We used a machine-learned model to estimate what the named method would give for every value below; these are not calculations or measurements. Some random noise has been added.

For the 1NN complex of a single Zr interstitial with an interstitial Hf atom in C, we find the surrogate HSE06 association energy (energy released on pairing, with all species neutral) to be 5.22 eV.
Going by surrogate HSE06, the defect-pair binding energy (all species neutral, positive for attraction) for the H_i defect and Zr substituting for Ge in adjacent positions in the SiGe, ordered as zinc blende (the real alloy is random) lattice should be 1.7 eV.
Next is one Cu atom in an interstitial position at the junction of Er5Si3 and Ge(001) (remark: an idealized interface), where surrogate r2SCAN puts the interface segregation energy (referenced to the dopant inside the semiconductor, negative if the best interface site attracts it) at -1.8 eV.
According to surrogate r2SCAN+rVV10, the relaxed separation work (lower of the values for leaving the impurity on the film or on the substrate) for In(101) on VN(001) (rock salt structure) with 4.5 atoms/nm² of Al where the two meet (remark: this method has passed no lab check, and failed one on pairs that react) equals 1.4 J/m2.
What does surrogate HSE06 give for the pairwise binding energy of the first-neighbour pair formed by Li occupying one Ti site and one As atom in place of a host O atom in TiO2 (P42/mnm) (remark: all defects neutral)? 5.4 eV.
The surrogate HSE06 prediction for the binding energy of silicon containing one Ta atom in an interstitial position and interstitial Cr as nearest neighbours (remark: all defects neutral) is 1.0 eV.
Our surrogate HSE06 estimate of the defect binding energy (pair and separate parts all uncharged, positive means bound) for Sr at a site normally held by Si and Ti substituting for Si on neighbouring sites in silicon is 3.0 eV.
[surrogate r2SCAN] The interfacial segregation energy (energy at the preferred interface site, taking the semiconductor interior as zero) for Ga at a site normally held by Si at the interface of Si(111) with an overlayer of TiNi3 (remark: an idealized interface) is about -0.62 eV.
For Ta(110) deposited over O at a coverage of 3/4 ML on rock salt-type MgO(001) (remark: this method failed a lab check: a work of adhesion's change between two substrates), surrogate r2SCAN+rVV10 gives the relaxed work of separation (impurity left on the energetically preferred surface) as about 0.4 J/m².
